| formula | theory | remark | unrelaxed work of separation [J/m²] |
|---|---|---|---|
| Ti$_{3}$Ni deposited on a-SiO$_{2}$ | ML-DFT-r2SCAN | a learned potential made the glass | 3.00 |
| Al3W on amorphous SiO2 | ML-DFT-r2SCAN | a learned potential made the glass | 0.67 |
| W$_{3}$Re deposited on a-Al$_{2}$O$_{3}$ | ML-DFT-r2SCAN | a learned potential made the glass | 2.52 |
| Pd$_{3}$Ni deposited on a-Al$_{2}$O$_{3}$ | ML-DFT-r2SCAN | a learned potential made the glass | 1.22 |